Surrogate-model predictions

compound, space group, system, theory, remark, result
rutile SnO2, P42/mnm, Be on Sn's site next to interstitial Na, surrogate HSE06, shallow levels aren't counted, transition level below conduction band (+1/0) 2.19 eV
HfZrO4, Pc, "Fe on Hf's site next to Sr on Hf's site, an ordered alloy", ML-predicted HSE06, shallow levels aren't counted, transition level below conduction band (-3/-4) 1.89 eV
bixbyite In2O3, Ia-3, Mo on In's site next to interstitial C, ML-predicted HSE06, shallow levels aren't counted, transition level below conduction band (+1/0) 0.17 eV
ZB gallium arsenide, -, complex of Ga-site Al and Ga-site W, ML-predicted HSE06, shallow levels aren't counted, transition level below conduction band (+2/+1) 0.96 eV
wurtzite gallium nitride, "P63mc, hexagonal", complex of Ga-site Cd and a Co interstitial defect, ML-estimated HSE06, shallow levels aren't counted, transition level below conduction band (+1/0) 1.29 eV
hafnon (hafnium silicate), -, complex of Hf-site In and Hf-site Sc, ML-predicted HSE06, shallow levels aren't counted, transition level below conduction band (+1/0) 7.1 eV
disilicon dinitride oxide, "Cmc21, orthorhombic", complex of N-site Cl and Si-site K, ML-estimated HSE06, shallow levels aren't counted, transition level below conduction band (-2/-3) 1.44 eV
diamond cubic silicon, -, complex of a Co interstitial defect and an O interstitial defect, ML-HSE06, shallow levels aren't counted, transition level below conduction band (+1/0) 0.03 eV
α-quartz silica, "P3221, trigonal", complex of Si-site Cd and a Si vacancy, estimated HSE06, shallow levels aren't counted, transition level below conduction band (0/-1) 5.46 eV
monoclinic hafnium oxide, "P21/c, monoclinic", complex of Hf-site Nb and a Na interstitial defect, ML-HSE06, shallow levels aren't counted, transition level below conduction band (0/-1) 0.05 eV
2H-molybdenum disulfide, -, complex of Mo-site Ta and a Cr interstitial defect, surrogate HSE06, shallow levels aren't counted, transition level below conduction band (+1/0) 0.25 eV
h-BN, P63/mmc, Si on N's site next to Zn on B's site, ML-estimated HSE06, shallow levels aren't counted, transition level below conduction band (+4/+3) 5.32 eV
cubic scandium oxide, "Ia-3, cubic", complex of Sc-site Zr and a H interstitial defect, ML-estimated HSE06, shallow levels aren't counted, transition level below conduction band (0/-2) 0.2 eV
beta-gallium oxide, -, complex of O-site P and Ga-site Sc, ML-HSE06, shallow levels aren't counted, transition level below conduction band (+5/+3) 2.83 eV
diamond (carbon), -, complex of a C interstitial and a K interstitial defect, ML-HSE06, shallow levels aren't counted, transition level below conduction band (0/-1) 1.72 eV
α-Al2O3, R-3c, F on O's site next to Fe on Al's site, ML-estimated HSE06, shallow levels aren't counted, transition level below conduction band (-1/-2) 0.53 eV
CaF2, Fm-3m, Be on Ca's site next to Se on F's site, estimated HSE06, shallow levels aren't counted, transition level below conduction band (-1/-3) 0.16 eV
monoclinic zirconia, -, complex of Zr-site B and a H interstitial defect, estimated HSE06, shallow levels aren't counted, transition level below conduction band (+2/+1) 4.64 eV
β-silicon carbide, -, complex of Si-site Ag and Si-site Cr, surrogate HSE06, shallow levels aren't counted, transition level below conduction band (-1/-2) 0.56 eV
rutile germanium dioxide, "P42/mnm, tetragonal", complex of Ge-site Li and a H interstitial defect, ML-estimated HSE06, shallow levels aren't counted, transition level below conduction band (-1/-2) 2.31 eV
zinc-blende GaP, F-43m, Nb on Ga's site next to Zr on Ga's site, ML-predicted HSE06, shallow levels aren't counted, transition level below conduction band (0/-1) 0.23 eV
cubic BAs, F-43m, Na on B's site next to interstitial H, ML-HSE06, shallow levels aren't counted, transition level below conduction band (0/-1) 1.23 eV
zinc-blende SiGe, -, "complex of Si-site Pd and Ge-site Sn, alloy in an ordered configuration", surrogate HSE06, shallow levels aren't counted, transition level below conduction band (0/-1) 0.54 eV
IGZO, "P2/m, monoclinic", "complex of Zn-site Y and a Be interstitial defect, alloy in an ordered configuration", ML-HSE06, shallow levels aren't counted, transition level below conduction band (+3/+1) 0.11 eV
diamond-cubic Ge, Fd-3m, Ru on Ge's site next to Si on Ge's site, ML-estimated HSE06, shallow levels aren't counted, transition level below conduction band (+2/+1) 0.53 eV
magnesium oxide, "Fm-3m, cubic", complex of O-site I and Mg-site Sc, ML-predicted HSE06, shallow levels aren't counted, transition level below conduction band (+2/+1) 1.02 eV
zinc-blende indium phosphide, -, complex of P-site O and P-site Te, estimated HSE06, shallow levels aren't counted, transition level below conduction band (+2/+1) 0.5 eV
tetragonal tin monoxide, -, complex of Sn-site Ag and Sn-site Si, surrogate HSE06, shallow levels aren't counted, transition level below conduction band (+1/0) 0.5 eV